formula & method & interface energy [J/m²] \\
\hline
ZrNi₂Ga/In₂AsP(110) interface & ML-r2SCAN & 0.2 \\
Hf₅Ge₃/gallium nitride (0001̄) interface & ML-r2SCAN & 0.6 \\
RhO2 on GaAs(110) & ML-r2SCAN & -2.9 \\
TiFe/germanium(001) interface & ML-r2SCAN & 0.8 \\
Ti₂Pd₃/gallium nitride (0001̄) interface & ML-r2SCAN & 0.7 \\
HfRu/germanium(110) interface & ML-r2SCAN & 1.0 \\
ZrNi₂Ga/SiGe(001) interface & ML-r2SCAN & 0.2 \\
MnSi on AlGaN2(0001) & ML-r2SCAN & 2.5 \\
Ca₂In/AlGaAs₂(001) interface & ML-r2SCAN & -1.0 \\
zirconium carbide/silicon(111) interface & ML-r2SCAN & 0.8 \\
tantalum/SiGe(110) interface & ML-r2SCAN & 0.4 \\
diplatinum silicide/CdZnTe₂(001) interface & ML-r2SCAN & 0.9 \\